ML-r²SCAN+rVV10 gives Au(111) bonded to C-terminated ζ-Fe2N-structured W2C(110) (remark: this method failed a lab check) an interfacial work of separation of 2.20 J m-2. ML-r²SCAN+rVV10 gives Pd(111) bonded to cubic perovskite-structured KTaO3(110) (remark: this method failed a lab check) an interfacial work of separation of 0.94 J m-2. ML-r²SCAN+rVV10 predicts that La(111) bonded to In2O3(110) (bixbyite type) (remark: this method failed a lab check) has an interfacial work of separation of 3.16 J m-2. ML-r²SCAN+rVV10 gives Mo(110) bonded to BaO-terminated cubic perovskite-structured BaZrO3(001) (remark: this method failed a lab check) an interfacial work of separation of 0.93 J m-2. ML-r²SCAN+rVV10 gives Ni(001) bonded to tugarinovite-structured WO2(100) (remark: this method failed a lab check) an interfacial work of separation of 2.39 J m-2. ML-r²SCAN+rVV10 gives Mo(110) bonded to B-terminated rhombohedral MoB2-structured MoB2(0001) (remark: this method failed a lab check) an interfacial work of separation of 5.35 J m-2. ML-r²SCAN+rVV10 gives Fe(110) on SnO2(100) (rutile structure) (remark: this method failed a lab check) an interfacial work of separation of 2.74 J m-2. ML-r²SCAN+rVV10 predicts that Bi(0001) bonded to FeSi-structured RhSi(001) (remark: this method failed a lab check) has an interfacial work of separation of 0.93 J m-2.